Surrogate-model predictions

| compound | method | remark | ideal work of separation [J m⁻²] |
|---|---|---|---|
| CuAu(101) on NbSi2(0001) (C40 structure) | ML-estimated r2SCAN+rVV10 | this method has passed no lab check, and failed one on pairs that react | 3 |
| MoSi2(001) (I4/mmm) on Ru(0001) (P63/mmc) | ML-estimated r2SCAN+rVV10 | - | 4.9 |
| Pd(111) on KCl(110) (rock salt structure) | ML-estimated r2SCAN+rVV10 | this method failed a lab check: a work of adhesion's change between two substrates | 0.6 |
| TiAl(110) (P4/mmm) on ThSe(100) (Fm-3m) | ML-estimated r2SCAN+rVV10 | - | 1.5 |
| LaNi2(110) (Fd-3m) on BaSb2O6(10-11) (P-31m) | ML-estimated r2SCAN+rVV10 | this method failed a lab check: work of separation | 2.8 |
| BiOF(001) (P4/nmm) on Sr3Ti2O7(001) (I4/mmm) | ML-estimated r2SCAN+rVV10 | - | 1 |
| Pt2Si(100) (I4/mmm) on VB(010) (Cmcm) | ML-estimated r2SCAN+rVV10 | - | 4.2 |
| BaS3(100) (P-421m) on InF3(11-20) (R-3c) | ML-estimated r2SCAN+rVV10 | - | 1.2 |
| Ti6Ge5(110) (Ibam) on In(001) (I4/mmm) | ML-estimated r2SCAN+rVV10 | - | 2 |
| P63/mmc YSF(10-10) on Fm-3m MgO(100) | ML-estimated r2SCAN+rVV10 | - | 0.5 |
| ZnS(110) (F-43m) on Ge2Sb2Te5(0001) (P-3m1) | ML-estimated r2SCAN+rVV10 | - | 0.3 |
| NiSi2(111) (Fm-3m) on ZnSiN2(120) (Pna21) | ML-estimated r2SCAN+rVV10 | this method failed a lab check: work of separation | 2.1 |
| Al(111)/ReB2(10−10) | ML-estimated r2SCAN+rVV10 | this method has passed no lab check, and failed one on pairs that react | 3.5 |
| La(0001) (P63/mmc) on TiIr3(110) (Pm-3m) | ML-estimated r2SCAN+rVV10 | - | 4.4 |
| SrSn(010) (Cmcm) on NbRu(101) (P4/mmm) | ML-estimated r2SCAN+rVV10 | - | 2 |
| Ta3B2(110) (P4/mbm) on Cu(111) (Fm-3m) | ML-estimated r2SCAN+rVV10 | - | 3.9 |
| Ti3B4(001) (Immm) on TmMg(110) (Pm-3m) | ML-estimated r2SCAN+rVV10 | - | 2.6 |
| MgBr2(0001) (P-3m1) on NaCl(100) (Fm-3m) | ML-estimated r2SCAN+rVV10 | - | 0.2 |
| WC(10-10) (P-6m2) on SrNbO3(101) (Pnma) | ML-estimated r2SCAN+rVV10 | - | 3.3 |
| BaSe3(100) (P-421m) on BaMg2P2(0001) (P-3m1) | ML-estimated r2SCAN+rVV10 | - | 1.2 |
| Ag2GeO3(001) (P212121) on Ag2O(100) (Pn-3m) | ML-estimated r2SCAN+rVV10 | - | 1.6 |
| TiN(001)/MoB2(10−14) | ML-estimated r2SCAN+rVV10 | this method has passed no lab check, and failed one on pairs that react | 2.1 |
| SrSi6N8(110) (Imm2) on AlN(10-10) (P63mc) | ML-estimated r2SCAN+rVV10 | - | 2 |
| Hf2S(0001) (P63/mmc) on Mn5Ge3(10-10) (P63/mcm) | ML-estimated r2SCAN+rVV10 | - | 3.5 |
| Li(110)/NbB(111) | ML-estimated r2SCAN+rVV10 | this method has passed no lab check, and failed one on pairs that react | 2.2 |
| Ta4AlC3(0001) (P63/mmc) on AlN(0001)A (P63mc) | ML-estimated r2SCAN+rVV10 | this method failed a lab check: work of separation | 4.2 |
| Ta2Se(001) (P4/nmm) on BaS3(001) (P-421m) | ML-estimated r2SCAN+rVV10 | this method failed a lab check: work of separation | 0.3 |
| V2C(110) (Pbcn) on ScB12(110) (Fm-3m) | ML-estimated r2SCAN+rVV10 | - | 6.6 |
| Pt3Si(11-1) (C2/m) on Ti5Te4(100) (I4/m) | ML-estimated r2SCAN+rVV10 | - | 1.8 |
| P63mc GaN(10-10) on Cmc21 Ge2ON2(010) | ML-estimated r2SCAN+rVV10 | - | 3.4 |
| I4/mmm TiH2(101) on Pm-3m TaIr3(111) | ML-estimated r2SCAN+rVV10 | - | 3.7 |
| C2/c Cu6Sn5(100) on F-43m NbFeSb(110) | ML-estimated r2SCAN+rVV10 | this method failed a lab check: work of separation | 2.3 |